YInO₃(112̄0) contacted by NbSe₂(0001) by ML-r2SCAN+rVV10 with HSE06 band edges (remark: this method failed a lab check) -> n-type Schottky barrier 2.4 eV
Pmn21 WTe2(001) on R-3m Sb2Te3(0001) by ML-r2SCAN+rVV10 with HSE06 band edges (remark: this method failed a lab check) -> n-type Schottky barrier 0.0 eV
P63/mmc Ti(10-11) on I4/mcm AgAuF4(101) by ML-r2SCAN+rVV10 with HSE06 band edges (remark: this method failed a lab check) -> n-type Schottky barrier 0.8 eV
Mg₂NF(001) contacted by LiGa(111) by ML-r2SCAN+rVV10 with HSE06 band edges (remark: this method failed a lab check) -> n-type Schottky barrier 1.3 eV